Neural-network predictions for materials that may not exist (not calculations)

ML-r²SCAN shifted to the HSE06 gap gives Sr2TeO5 (C2/c, #15) a theoretical maximum power conversion efficiency of a 0.5 μm thick solar cell from direct absorption of 0.0 %.